Ga3Cu4Si2Pd3 (space group P4/mmm) by ML-DFT (LDA) -> bulk modulus 166 GPa
amorphous Al44Ta56 by ML-DFT (r2SCAN) (remark: a learned potential made the glass; the modulus is about 15% above a fully relaxed glass's) -> Young's modulus of elasticity 159 GPa
monoclinic Tl2TeO3 (space group P2_1/c), native O interstitial (O(i)), in the growth that favours it most by ML-r2SCAN+rVV10 with HSE06 band edges (remark: further charges may be stable) -> defect formation energy at mid-gap 0.98 eV
Fm-3m LaSb(100) on P41212 MgAs4(100) by ML-r2SCAN+rVV10 with HSE06 band edges (remark: this method failed a lab check) -> Schottky barrier height for electrons 0.79 eV
Mg2NbN3 (space group P42/mnm), (100) surface, from the bulk band edges by ML-DFT (r2SCAN) -> IP 4.70 eV
monoclinic CoRuTe4 (space group P2/m) by ML-r2SCAN+rVV10 -> plasma energy ħω_p 2.90 eV
crystalline Rh3Ru on amorphous HfSiO4 by ML-DFT (r2SCAN) (remark: a learned potential made the glass; this method failed a lab check) -> effective work function (EWF) 5.09 eV
In0.4375Ga0.5625As/In0.4375Al0.5Ga0.0625As heterojunction, (001) orientation, at the in-plane lattice constant of GaAs by ML-HSE06 with spin–orbit coupling (remark: this method failed a lab check) -> band offset CBM(In0.4375Al0.5Ga0.0625As) − CBM(In0.4375Ga0.5625As) 0.47 eV